ML estimates for possibly hypothetical materials (not first-principles results)

compound, symmetry, case, theory, result
Ru(0001) on LiGaO2(100) (β-NaFeO2 structure), -, -, ML-r2SCAN+rVV10 with HSE06 band edges, ΦBn 1.82 eV
La2Si2O7, P21/c, temperature: 300, ML-r²SCAN, "average lattice thermal conductivity κL at 300 K without isotope scattering (Boltzmann transport equation, r2SCAN) 1.40 W/mK"